Rough figures, taken from calculations and perturbed at random.

The entry for the complex formed by a magnesium substitutional on scandium and a silicon substitutional on scandium in cubic Sc<sub>2</sub>O<sub>3</sub> records the approximate PBE0 double donor level (+/2+) above E<sub>v</sub> as about 1.13 eV.
Next is an yttrium substitutional on germanium in alpha-quartz GeO<sub>2</sub> (P3<sub>1</sub>21) (remark: Y_Ge can rearrange into a lower defect), where approximate DFT-r2SCAN puts the acceptor level (−/0) above E<sub>v</sub> at 1.2 eV.
For Al on Sn's site next to Ga on Sn's site in rutile SnO2 (P42/mnm) (remark: the host may rearrange around Al_Sn–Ga_Sn(+1); a lower state of Al_Sn–Ga_Sn(+1) may be missing), approximate DFT-r2SCAN gives the transition level (−/+) above E<sub>v</sub> as -0.1 eV.
For the complex formed by a titanium substitutional on hafnium and an interstitial hydrogen atom in monoclinic ordered Hf<sub>0.5</sub>Zr<sub>0.5</sub>O<sub>2</sub> (Pc, ordered alloy), the approximate PBE0 transition level (2−/0) above E<sub>v</sub> is about 4.6 eV.
The donor level (0/+) above E<sub>v</sub> for the complex formed by an arsenic substitutional on silicon and a nitrogen substitutional on oxygen in alpha-quartz SiO<sub>2</sub>, according to approximate DFT-r2SCAN, is about 0.60 eV.
